# Output of a DFT surrogate for known or invented materials

bcc Ta, dilute Ga impurity; ML-r2SCAN; heat of solution from its element: -0.40 eV